Surrogate-model predictions (not calculations).

Calculations on the hexagonal boron nitride (0001)/tetragonal calcium hydride iodide (001) heterointerface with ML-r2SCAN+rVV10 with HSE06 band edges yield a valence-band edge of BN above that of CaHI of -0.1 eV.

Calculations on Fm-3m CeO2(111) on P21/m V2O5(001) with ML-r2SCAN+rVV10 with HSE06 band edges yield a valence-band edge of CeO2 above that of V2O5 of 1.8 eV.

Calculations on the A-type neodymium oxide (0001)/orthorhombic CsS(011) heterointerface with ML-r2SCAN+rVV10 with HSE06 band edges (remark: 4f levels left out) yield a valence-band edge of Nd2O3 above that of CsS of -2.1 eV.

With ML-r2SCAN+rVV10 with HSE06 band edges, we obtain for the tetragonal barium titanate (100)/cubic gallium antimonide (100) heterointerface a valence-band edge of BaTiO3 above that of GaSb of -3.2 eV.

Calculations on Fm-3m LiCl(100) on Fm-3m KBr(100) with ML-r2SCAN+rVV10 with HSE06 band edges yield a valence-band edge of LiCl above that of KBr of -0.9 eV.

With ML-r2SCAN+rVV10 with HSE06 band edges, we obtain for the trigonal MgO2H2(0001)/cubic strontium titanate (100) heterointerface a valence-band edge of MgO2H2 above that of SrTiO3 of -0.8 eV.

With ML-r2SCAN+rVV10 with HSE06 band edges, we obtain for the tetragonal AlInP2(100) [zincblende (110)]/hexagonal lithium phosphide (0001) heterointerface a valence-band edge of AlInP2 above that of Li3P of -0.3 eV.

With ML-r2SCAN+rVV10 with HSE06 band edges, we obtain for Cm B4C(010) on P-4m2 AlInP2(100) [zincblende (110)] a valence-band edge of B4C above that of AlInP2 of -0.5 eV.